Estimated by a model fitted to DFT

crystal	method	remark	work of separation [J m⁻²]
WC-type MoP(10-11) grown on CrB-type TaB(001)	surrogate r²SCAN+rVV10	-	5.88
wurtzite-stannite Cu<sub>2</sub>ZnSiS<sub>4</sub>(010) grown on hexagonal ZnS(10-10) [4H polytype]	surrogate r²SCAN+rVV10	-	0.53
Fm-3m Co2FeSi(110) on P63/mcm Zr5Si3(10-10)	surrogate r²SCAN+rVV10	-	3.87
Cmcm YGe3(021) on P4/mmm TaRu(111)	surrogate r²SCAN+rVV10	-	3.61
interface between Sb(0001) and LiF(110)	surrogate r²SCAN+rVV10	this method failed a lab check: a work of adhesion's change between two substrates	0.23
cubic LaRh<sub>2</sub>(111) grown on cubic SnTe(111)	surrogate r²SCAN+rVV10	this method failed a lab check: work of separation	2.89
hexagonal Pd<sub>2</sub>Si(11-21) grown on cubic LaPt<sub>2</sub>(111)	surrogate r²SCAN+rVV10	-	3.05
perovskite CaSnO<sub>3</sub>(001) grown on tetragonal CuGaS<sub>2</sub>(101)	surrogate r²SCAN+rVV10	-	1.28